Within ML-HSEsol, RbBiCl4 (C2/c) is found to have a low-frequency dielectric constant of 8.7.

CsAlO2 (Fd-3m) was studied in ML-r2SCAN meta-GGA, where its low-frequency dielectric constant equals 11.4.

Within ML-r2SCAN and HSE06, HfMgS4 (Pa-3) is found to have a low-frequency dielectric constant of 13.1.

Within ML-r2SCAN meta-GGA, Ca2TaO3N (Cmc21) is found to have a low-frequency dielectric constant of 17.8.